Machine-learning estimates, not calculations

[surrogate hybrid DFT (HSE06)] monoclinic hafnium oxide in #14, Cu–Ta complex (Cuᵢ–Ta_Hf): binding energy of the complex (positive if bound) for Ta_Hf⁺¹ + Cuᵢ⁺² → (Ta_Hf-Cuᵢ)⁺³ = -0.36 eV